Machine-learning estimates for known or invented materials:

an ML model of the study of adsorption in HSE06+D4 (starting from r²SCAN's structures) run on orthorhombic B6N6Zn(010) surface in Pmm2, no. 25 finished: ΔE_ads of O (HSE06-D4) = 1.7 eV
ML-r²SCAN run on orthorhombic Co3Rh13 in Amm2, no. 38 finished: modulus of rigidity = 130 GPa
ML-GGA-PBEsol run on Sc15InRh8OsPt7 in P3m1 finished: modulus of rigidity = 55 GPa
ML-r²SCAN with hybrid band edges run on 1L-WS2 with an a-Tm0.9Zn0.1O1.45 overlayer (remark: a learned potential made the glass; this method failed a lab check; 4f levels left out) finished: electron tunneling barrier = 2.7 eV
ML-r²SCAN+rVV10 run on Ag(111) deposited on Ti-terminated orthorhombic perovskite-type CaTiO3(010) (remark: this method failed a lab check) finished: work of separation = 0.8 J/m²
ML-r²SCAN run on orthorhombic Al15P20Sc2Ti3 in Pmn21, no. 31 finished: estimated energy gap = 0.1 eV
ML-HSE06 with spin-orbit coupling where it matters, over all directions run on orthorhombic BaGeO5Si in P212121, no. 19, carriers: electrons finished: CBM effective mass = 0.5 m_0
ML-r²SCAN run on monoclinic Be2Cu2Si(010) surface in C2/c, no. 15 finished: electron work function = 4.8 eV
ML-r²SCAN+rVV10 with HSE06 band edges run on cubic RbF(100)/rhombohedral MgPdF6(21-3-2) heterojunction finished: valence band offset of the film with respect to the substrate = 2.4 eV
ML-r²SCAN with HSE06 band edges run on monoclinic Rb3S3ScSe3Y2 in C2/m, no. 12, Sc antisite on the Rb site, in the growth regime where the defect forms most readily (remark: further charges may be stable) finished: formation energy for EF in the middle of the band gap = 0.3 eV
ML-r²SCAN with HSE06's shift run on Nb0.44Si0.38Ti0.18Ox glass (remark: a learned potential made the glass; this method failed a lab check) finished: estimated Tauc-plot optical bandgap = 4.4 eV
ML-r²SCAN run on tetragonal BrClF2Sr2 in P4mm, no. 99 finished: enthalpy of formation = -3.5 eV/atom
ML-r²SCAN run on rhombohedral BiCdGaSe in R3m, no. 160 finished: enthalpy of formation = -0.3 eV/atom
ML-r²SCAN run on Sc14Hg3BiSe3S in Pmmm finished: bulk modulus = 80 GPa
ML-r²SCAN run on orthorhombic GeO4Ti in Cmmm, no. 65, neutral vacancy on the O sublattice, in the oxygen-rich limit finished: E_form = 4.5 eV
an ML model of a dielectric-dependent hybrid with spin–orbit coupling run on PbTiO3/PbSnO3 on PrScO3(001) (remark: this method failed a lab check) finished: conduction band offset of the second layer with respect to the first layer = 0.2 eV